Machine-learning estimates, not calculations

With ML-r2SCAN+rVV10, we obtain for Pnma Pt2Ge3(100) on P-6m2 InSe(0001) (remark: this method failed a lab check: work of separation) a work of separation per unit area of 0.78 J/m².

With ML-r2SCAN+rVV10, we obtain for YGe3(021) deposited on CaF2(110) (remark: this method failed a lab check: work of separation) a work of separation per unit area of 0.4 J/m².

Calculations on I4/mmm In(110) on Pnma LaBO3(101) with ML-r2SCAN+rVV10 (remark: this method failed a lab check: work of separation) yield a work of separation per unit area of 0.46 J/m².

With ML-r2SCAN+rVV10, we obtain for Fe3Al2Si4(010) deposited on Hf(10-11) a work of separation per unit area of 3.97 J/m².

With ML-r2SCAN+rVV10, we obtain for BaAgP(10-12) deposited on Ag2SiO3(011) a work of separation per unit area of 2.12 J/m².

Calculations on Mo(110) deposited on PtSn(10-10) with ML-r2SCAN+rVV10 yield a work of separation per unit area of 2.98 J/m².

Calculations on TiW(111) [bcc (111)] deposited on Co2FeAl(110) with ML-r2SCAN+rVV10 yield a work of separation per unit area of 3.99 J/m².

Calculations on Ni(111) deposited on spinel-type MgAl2O4(001) with ML-r2SCAN+rVV10 (remark: this method failed a lab check: a work of adhesion's change between two substrates) yield an interface separation energy of 1.12 J/m².